Estimates, from a fitted model

For each compound: ML-estimated highest Raman-active frequency [cm⁻¹]; ML-estimated formation enthalpy [eV/at.]; ML-estimated shear modulus [gigapascals]
Ni2P14Si4Sr11: 510 -1.04 32.6
Ga2SrAs2O7: 900 -2.11 23.3
CsLiMoS4: 540 -1.04 7.4
AgSmS2 (silver samarium sulfide): 280 -1.53 26.6
MnRbSbO4: 760 -1.93 32.6
Li4SnO3 (lithium tin oxide): 640 -1.93 34.5
BaSr2WO6: 820 -2.96 43.2
CrHfO3 (R-3): 680 -3.04 80
Zr3Al5N (zirconium aluminum nitride): 550 -0.78 84
INO: 1500 0.24 6.0
NiSe0.69S1.31 (Pa-3): 440 -0.41 51
Ge0.9Pb0.1: 290 0.04 39.7
Ba4Sn2Ru3S14 (barium tin ruthenium sulfide): 420 -1.19 19.3